Machine-learning estimates, not calculations

[ML-r²SCAN+rVV10] Rb2S (110)/BiTaO4 (010) junction: work of separation = 0.92 J/m²
[ML-r²SCAN+rVV10] I4/mmm In(110) on I4/m Ti5Se4(110): work of separation = 0.99 J/m²
[ML-r²SCAN+rVV10] Pm-3m TmTl(111) on P-3m1 CaMg2Bi2(0001) (remark: this method failed a lab check: work of separation): work of separation = 1.26 J/m²
[ML-r²SCAN+rVV10] Pd20Te7 (01-12)/Cu2CdSiS4 (010) junction (remark: this method failed a lab check: work of separation): work of separation = 0.86 J/m²
[ML-r²SCAN+rVV10] LiI (111)/hexagonal CdSe (0001)A junction: work of separation = 0.77 J/m²
[ML-r²SCAN+rVV10] K (110)/NbGa3 (001) junction: work of separation = 1.07 J/m²
[ML-r²SCAN+rVV10] Pt2Si (112)/BaSiF6 (11-20) junction (remark: this method failed a lab check: work of separation): work of separation = 0.28 J/m²
[ML-r²SCAN+rVV10] Pt2Ge (10-11)/CaO2 (001) junction (remark: this method failed a lab check: work of separation): work of separation = 1.11 J/m²
[ML-r²SCAN+rVV10] LaRh (010)/Mo2N (100) junction: work of separation = 2.5 J/m²
[ML-r²SCAN+rVV10] Al(001) on MoN(10−10) (δ-MoN structure) (remark: this method has passed no lab check, and failed one on pairs that react): work of separation = 2.36 J/m²
[ML-r²SCAN+rVV10] ZnTiO3 (10-14)/AgTcO4 (112) junction: work of separation = 0.78 J/m²
[ML-r²SCAN+rVV10] Rh (111)/Cu6Sn5 (100) junction: work of separation = 3.36 J/m²